Estimates for ideal, clean interfaces

compound; functional; remark; work per unit area to separate the interface into two free surfaces [J m⁻²]
P6₃/mmc V₂AlC(0001) on top of I4₁/amd BaCu₂O₂(100); surrogate r2SCAN+rVV10; this method failed a lab check: work of separation; 2.56
P4/nmm LaCuOS(102) on top of I4₁/a BaWO₄(001); surrogate r2SCAN+rVV10; -; 0.75
Fm3̄m Pt(110) on top of Fm3̄m Mg₂Ge(110); surrogate r2SCAN+rVV10; this method failed a lab check: work of separation; 3.82
Imma NiFe2O4(100) [spinel (110)] on F-43m ZnSe(110); surrogate r2SCAN+rVV10; -; 1.21
Pnma SrRuO₃(100) on top of Fm3̄m HoS(100); surrogate r2SCAN+rVV10; -; 2.47
Fm3̄m LiI(110) on top of F4̄3m BN(110); surrogate r2SCAN+rVV10; -; 0.37
P6₃/mmc Mo₂GaC(0001) on top of I4/mcm W₂B(211); surrogate r2SCAN+rVV10; -; 5.91
P6₃/mmc Sc₂O₂S(0001) on top of F4̄3m CdTe(111)B; surrogate r2SCAN+rVV10; -; 0.33
Im3̄m Li(110) on top of C2/c BiVO₄(010); surrogate r2SCAN+rVV10; this method failed a lab check: work of separation; 2.07
Pa3̄ PdAs₂(110) on top of P6₃/mmc Zr(0001); surrogate r2SCAN+rVV10; -; 3.4
I4/mcm CuAl₂(110) on top of P4₂/mnm TaO₂(100); surrogate r2SCAN+rVV10; -; 1.66
Fm3̄m MgO(100) on top of Ibam SiS₂(110); surrogate r2SCAN+rVV10; -; 0.21
Fd3̄m NdMg₂(111) on top of Fm3̄m Ag(111); surrogate r2SCAN+rVV10; -; 1.94
P6/mmm TiB₂(0001) on top of P3̄m1 SrZn₂P₂(0001); surrogate r2SCAN+rVV10; this method failed a lab check: work of separation; 2.96
P-6m2 LiPd(10-10) on I-4 InPS4(100); surrogate r2SCAN+rVV10; this method failed a lab check: work of separation; 1.52
P6₃/mmc PtSn(101̄0) on top of P3̄m1 CaMg₂As₂(101̄1); surrogate r2SCAN+rVV10; this method failed a lab check: work of separation; 0.96